Machine-learning estimates, not calculations

estimated r2SCAN+rVV10 run on film of MoP2(010) on BaTiF6(11-20) (remark: this method failed a lab check: work of separation) finished: work of separation = 0.21 J/m²
estimated r2SCAN+rVV10 run on film of PtSn2(111) on ThRh3(110) finished: work of separation = 3.25 J/m²
estimated r2SCAN+rVV10 run on film of TaIrTe4(001) on Al(110) finished: work of separation = 0.57 J/m²
estimated r2SCAN+rVV10 run on film of HfB12(100) on Ag2BaSnSe4(001) (remark: this method failed a lab check: work of separation) finished: work of separation = 1.59 J/m²
estimated r2SCAN+rVV10 run on film of Ni3P(100) on VIr3(100) finished: work of separation = 4.71 J/m²
estimated r2SCAN+rVV10 run on Pm-3n Nb3Au(100) on P2/c GdTaO4(001) (remark: this method failed a lab check: work of separation) finished: work of separation = 2.5 J/m²
estimated r2SCAN+rVV10 run on film of LuS(100) on RbI(100) (remark: this method failed a lab check: work of separation) finished: work of separation = 0.34 J/m²
estimated r2SCAN+rVV10 run on film of Rb2PbCl6(110) on LiI(110) finished: work of separation = 0.24 J/m²
estimated r2SCAN+rVV10 run on film of PdCu3(110) on Ti5Si3(10-10) finished: work of separation = 4.16 J/m²
estimated r2SCAN+rVV10 run on film of Ti3SiC2(0001) on TiIr3(111) finished: work of separation = 5.58 J/m²
estimated r2SCAN+rVV10 run on film of Nb5B6(010) on TaC(100) finished: work of separation = 5.47 J/m²
estimated r2SCAN+rVV10 run on film of In(110) on Nb5N6(10-10) finished: work of separation = 2.14 J/m²